Machine-learning estimates, not calculations

Q: What does ML-estimated HSE06 give for Al on Ge's site next to Mo on Ge's site in alpha-quartz GeO2 (P3121)?
A: The binding energy (positive if they attract) (Fermi level at the host's own trapped hole's level) is -0.11 eV.

Task: estimate the estimated HSE06 result for the P_In-Cl_i complex in zinc-blende InP.
Answer: pair binding energy at total charge 0 1.23 eV

Task: estimate the ML-estimated HSE06 result for Mg on Ga's site next to interstitial Cr in zinc-blende GaAs (F-43m).
Answer: binding energy (positive if they attract) (Mg_Ga(-1) + Cr_i(+1) → Mg_Ga–Cr_i(0)) 0.54 eV

Q: What does ML-estimated HSE06 give for the F_O-Re_Zr pair in HfZrO4 (Pc) (an ordered alloy)?
A: The fixed-charge binding energy (q = +4) is -0.5 eV.

Q: What does ML-predicted HSE06 give for the Mg_Y-Zn_Y pair in cubic Y2O3 (Ia-3) (remark: shallow levels aren't counted)?
A: The energy of the -2/-4 transition above the valence band top is 5.57 eV.

Task: estimate the ML-estimated HSE06 result for the Sn_In substitutional defect as a nearest neighbour of Fe at an interstitial site in In0.5Ga0.5As, with In and Ga in alternate (001) planes (the real alloy is mostly random).
Answer: binding energy with the Fermi level at mid-gap -0.26 eV

Q: What does ML-estimated HSE06 give for Au on the Si site paired with Au at a Si site in diamond cubic Si (Fd-3m) (remark: shallow levels aren't counted)?
A: The transition level above valence band (+1/0) is 0.07 eV.

Q: What does ML-estimated HSE06 give for one Be atom in place of a host Si atom immediately neighbouring the Sn-on-C substitution in 4H-SiC?
A: The binding energy with the Fermi level at the conduction band's bottom is 0.93 eV.

Task: estimate the estimated HSE06 result for Re at a Hf site paired with Zr substituting for Hf in monoclinic HfO2 (P21/c) (remark: shallow levels aren't counted).
Answer: ε(-2/-3) referenced to the valence band edge 5.65 eV

Q: What does ML-estimated r2SCAN give for Se migration by the interstitial mechanism in In2O3 (Ia-3) (bixbyite, charge -2)?
A: The diffusion barrier is 1.8 eV.

Q: What does ML-HSE06 give for the N_Ge-Li_i complex in diamond-cubic Ge (Fd-3m)?
A: The complex binding energy for total charge 0 is 0.98 eV.

Task: estimate the ML-predicted HSE06 result for sulfur substituting for arsenic paired with a Sc_Al substitution in zinc-blende AlAs.
Answer: binding energy of the pair in charge state +1 0.32 eV

Q: What does ML-HSE06 give for one Ti atom in place of a host Zr atom directly beside one C atom in place of a host Zr atom in baddeleyite (ZrO2) (remark: shallow levels aren't counted)?
A: The transition level above valence band (0/-1) is 3.75 eV.

Task: estimate the estimated HSE06 result for diffusing La interstitials, q = +3 in rhombohedral LiTaO3.
Answer: hopping barrier for long-range diffusion 2.48 eV

Task: estimate the surrogate HSE06 result for As replacing a B atom next to interstitial Cl in c-BN.
Answer: fixed-charge binding energy (q = -1) 1.45 eV

Task: estimate the estimated HSE06 result for Sr at a La site beside C replacing an O atom in A-La2O3.
Answer: reaction energy gain for C_O(+1) + Sr_La(-1) → C_O–Sr_La(0) 0.37 eV